Surrogate-model predictions

Pm-3m ScRh3(111) on Fd-3m ZrMo2(111)
functional: ML-predicted r2SCAN+rVV10
W_sep: 5.11 J/m²

orthorhombic PtO2(010)/rhombohedral La2GeI2(0001) junction
functional: ML-predicted r2SCAN+rVV10
W_sep: 0.29 J/m²

Ru(0001) on Ti-ended Ti5Si3(10−11) (Mn5Si3 structure)
functional: ML-predicted r2SCAN+rVV10
remark: this method has passed no lab check, and failed one on pairs that react
W_sep: 4.86 J/m²

cubic Cu3Au(100)/cubic HfC(100) junction
functional: ML-predicted r2SCAN+rVV10
W_sep: 2.64 J/m²

cubic SnTe(100)/cubic PbSe(100) junction
functional: ML-predicted r2SCAN+rVV10
W_sep: 0.68 J/m²

hexagonal AlB2(10-12)/δ-NbN(100) junction
functional: ML-predicted r2SCAN+rVV10
W_sep: 2.47 J/m²

cubic HfB12(110)/TaN(10-10) (P-62m) junction
functional: ML-predicted r2SCAN+rVV10
W_sep: 4.32 J/m²

tetragonal YSi2(101)/ε-GaSe(0001) junction
functional: ML-predicted r2SCAN+rVV10
remark: this method failed a lab check: work of separation
W_sep: 0.61 J/m²

Sr(001)/Ta-ended TaN(0001) (ε-TaN type) stack
functional: ML-predicted r2SCAN+rVV10
remark: this method has passed no lab check, and failed one on pairs that react
W_sep: 2.64 J/m²

bcc V(100)/orthorhombic Pd7Se4(010) junction
functional: ML-predicted r2SCAN+rVV10
W_sep: 4.29 J/m²

cubic PrB6(111)/hexagonal NiSb(10-10) junction
functional: ML-predicted r2SCAN+rVV10
W_sep: 0.96 J/m²

Fd-3m Co3O4(100) on Pca21 CoAsS(010)
functional: ML-predicted r2SCAN+rVV10
W_sep: 2.17 J/m²

perovskite YScO3(001)/trigonal Sm2O2Se(01-11) junction
functional: ML-predicted r2SCAN+rVV10
W_sep: 1.35 J/m²

hexagonal Tb(0001)/orthorhombic MgTi2O5(001) junction
functional: ML-predicted r2SCAN+rVV10
remark: this method failed a lab check: work of separation
W_sep: 2.36 J/m²

cubic FeCo(110)/orthorhombic perovskite NaMgF3(010) junction
functional: ML-predicted r2SCAN+rVV10
remark: this method failed a lab check: work of separation
W_sep: 0.71 J/m²

tetragonal Th2N2Te(101)/rhombohedral RbDyS2(0001) junction
functional: ML-predicted r2SCAN+rVV10
W_sep: 0.75 J/m²

Pnma SrZrO3(010) on P43212 Cu2S(101)
functional: ML-predicted r2SCAN+rVV10
W_sep: 0.91 J/m²

Pm-3m CuAu3(100) on P42/mnm GeO2(100)
functional: ML-predicted r2SCAN+rVV10
remark: this method failed a lab check: work of separation
W_sep: 0.8 J/m²

Pm-3m FeNi3(111) on F-43m GaSb(111)A
functional: ML-predicted r2SCAN+rVV10
remark: this method failed a lab check: work of separation
W_sep: 2.29 J/m²

cubic GaAs(111)A/cubic InP(111)A junction
functional: ML-predicted r2SCAN+rVV10
W_sep: 1.67 J/m²

cubic YPt3(100)/tetragonal AgLaOS(001) junction
functional: ML-predicted r2SCAN+rVV10
remark: this method failed a lab check: work of separation
W_sep: 2.28 J/m²

bcc Cs(110)/cubic YbHg(100) junction
functional: ML-predicted r2SCAN+rVV10
W_sep: 0.8 J/m²

orthorhombic Ag3Sn(100)/orthorhombic CoB(110) junction
functional: ML-predicted r2SCAN+rVV10
W_sep: 2.63 J/m²

tetragonal Nb4N5(100)/hexagonal Zr(10-10) junction
functional: ML-predicted r2SCAN+rVV10
W_sep: 3.8 J/m²